Learned estimates of DFT results:

## Si21.4Sc8.3Ta6.5O47.8N15.9 glass
ML-r2SCAN meta-GGA results
remark: a learned potential made the glass
E_form: -2.55 eV/atom